Approximate values from a learned model for possibly hypothetical materials (not simulated directly)

ML-r2SCAN with HSE06's shift gives silicon niobium oxynitride glass (Si0.76Nb0.24O0.889N0.821) (remark: a learned potential made the glass; this method failed a lab check) an estimated Tauc gap of 3.38 eV.
ML-r2SCAN+U predicts that MnH10C8O12 (space group P-1) has an electron effective mass of 4.0 electron masses.
ML-r2SCAN+rVV10 predicts that bilayer CrI3 (remark: this method failed a lab check) has a work of separation of 0.212 J/m².
ML-r2SCAN with hybrid band edges gives a Si channel with a Nb2O5 dielectric (remark: a learned potential made the glass; this method failed a lab check) an electron barrier of 0.17 eV.
ML-r²SCAN predicts that Cu8 Ga4 Mg1 Sc3 (space group Pmmn, No. 59) has a formation energy of -0.34 eV per atom.
ML-r²SCAN predicts that As3 Ge2 Hf2 Ni2 P3 (space group I-4m2, No. 119) has a phonon-limited resistivity at 300 K of 35.6 μΩ cm.
ML-r²SCAN gives the (010) surface of Ba2AlSi (space group Amm2) a work function of 1.88 eV.
ML-r²SCAN predicts that Ba2AsF (space group I212121) has a formation energy of -2.34 eV per atom.
ML-r2SCAN+rVV10 gives amorphous Si46Al22Zr19B13 oxide (remark: a learned potential made the glass) a formation energy of -3.06 eV/atom.
ML-HSE06+D3 predicts that Li3 Se4 Si1 (space group P63, No. 173) has an estimated band gap of 2.32 eV.
ML-r²SCAN predicts that the (001) face of In2 Sc5 Se8 Zr5 (space group Immm, No. 71) has a work function of 3.47 eV.
ML-r2SCAN with HSE06 band edges gives Ni replacing Cu in Cu1 O2 Zn1 (space group P63/mmc, No. 194) (remark: further charges may be stable) a transition level above valence band (+1/0) of 1.12 eV.
ML-r2SCAN+rVV10 with HSE06 band edges gives monolayer HfS2 on IrTe2 (remark: this method failed a lab check) an electron barrier of 0.31 eV.
ML-r2SCAN+U and HSE06 gives B4 Ni5 O30 Ti5 Tl6 (space group C2/m, No. 12) an electronic permittivity of 5.10.
ML-r2SCAN+rVV10 gives Al1 As3 Cs4 Rb2 (space group P21/m, No. 11) a formation energy of -0.61 eV per atom.
ML-r²SCAN gives amorphous Al53Sb29Ta18 oxide (remark: a learned potential made the glass) a formation energy of -2.68 eV/atom.
ML-r2SCAN+rVV10 with HSE06 band edges predicts that a Pd(001) coating on ZnF2(100) (rutile structure) has an electron barrier of 1.88 eV.
ML-r2SCAN with HSE06's shift predicts that Al–Te–S glass (19 at.% Al, 41 at.% Te and 40 at.% S) (remark: a learned potential made the glass; this method failed a lab check) has an estimated Tauc gap of 0.74 eV.
ML-r2SCAN with HSE06 band edges gives ZnO(000-1) covered by HfGe (remark: this method failed a lab check) an electron barrier of 0.19 eV.
ML-r²SCAN predicts that tantalum in tungsten at 600 K has a free energy of segregation to grain boundaries of -0.22 eV.
ML-r2SCAN with hybrid band edges gives a 1L-WSe2 channel with a GaDyO3 dielectric (remark: a learned potential made the glass; this method failed a lab check; 4f levels left out) an electron barrier of 1.30 eV.
an ML model of the study of adsorption in HSE06 (starting from r2SCAN+rVV10's structures) gives the (10-17) face of As1 Cu1 Te1 Zr1 (space group R3m, No. 160) an adsorption energy of HCOO by HSE06 of -1.69 eV.
ML-r²SCAN predicts that the (001) face of N5 Pr1 Ta4 (space group Pm, No. 6) has an adsorption energy of F by r2SCAN of -2.95 eV.
ML-r²SCAN predicts that As3 Rh4 Sr1 (space group Pnma, No. 62) has a formation energy of -0.74 eV per atom.
ML-r²SCAN gives Ge–Te–Se glass (55 at.% Ge, 20 at.% Te and 25 at.% Se) (remark: a learned potential made the glass) a static dielectric constant of 25.6.
ML-r2SCAN with HSE06 band edges gives SrSi on c-BN(001) (remark: this method failed a lab check) an electron barrier of 2.77 eV.
ML-HSE06 on a learned potential's paths predicts that Cd migration by the interstitial mechanism in Cd8Te7Se (space group F-43m) (charge: 2, path: the easiest) has a migration barrier of 0.58 eV.
ML-r²SCAN gives Co2 Cu1 Ni2 (space group C2/m, No. 12) a bulk modulus of 206 GPa.
ML-r²SCAN predicts that silicon aluminum titanium oxynitride glass (Si0.6Al0.31Ti0.09O1.684N0.107) (remark: a learned potential made the glass) has a formation energy of -2.84 eV/atom.
ML-r2SCAN+rVV10 gives an Ag(001) coating on K-terminated KMgF3(001) (cubic perovskite structure) (remark: this method failed a lab check) a work of separation of 0.30 J/m².
ML-r2SCAN with HSE06's shift gives Si–As–Te glass (17 at.% Si, 24 at.% As and 59 at.% Te) (remark: a learned potential made the glass; this method failed a lab check) an estimated Tauc gap of 0.89 eV.
ML-r²SCAN predicts that Ge1 O7 Si1 Tm2 (space group Pcca, No. 54) (remark: without LO-TO splitting) has a highest zone-center phonon of 1013 cm⁻¹.